Machine-learning estimates, not calculations

formula & space group & system & theory & result \\
\hline
α-Al2O3 & R-3c & Sb at a site normally held by Al immediately neighbouring substitutional Fe on the Al site & ML-predicted HSE06 & binding energy (positive if they attract) (Fe_Al(-1) + Sb_Al(-2) → Fe_Al–Sb_Al(-3)) -0.08 eV \\
monoclinic HfO2 & P21/c & sodium interstitial beside a titanium atom occupying a hafnium site & estimated HSE06 & complex binding energy for total charge 0 0.75 eV \\
rhombohedral LaAlO3 & - & complex of substitutional C on the O site and Nb on the La sublattice at nearest-neighbour separation & estimated HSE06 & fixed-charge binding energy (q = +2) 1.32 eV \\
zinc-blende SiGe & - & nearest-neighbor pair of a N atom at an interstitial site and Mg substituting for Si, an ordered alloy & estimated HSE06 & stabilization energy of the pair in Mg_Si(-1) + N_i(+1) → Mg_Si–N_i(0) 1.08 eV \\
rutile GeO2 & P42/mnm & nearest-neighbour pair of Mg substituting for Ge and a single N atom replacing O & surrogate HSE06 & reaction energy gain for Mg_Ge(0) + N_O(0) → Mg_Ge–N_O(0) 1.1 eV \\
diamond cubic Si & - & substitutional selenium on the silicon sublattice paired with interstitial iron & ML-HSE06 & binding energy (positive if they attract) (between neutral defects) 0.57 eV \\
crystalline InGaZnO4, with Ga and Zn ordered in rows & - & Zr atom occupying a Zn site next to a vacant Ga site & estimated HSE06 & charge-conserving binding energy for Zr_Zn(+2) + v_Ga(0) → Zr_Zn–v_Ga(+2) 0.53 eV \\
β-Si3N4 & - & extra, interstitial C atom beside Li at a Si site & ML-predicted HSE06 & neutral binding energy 5.34 eV \\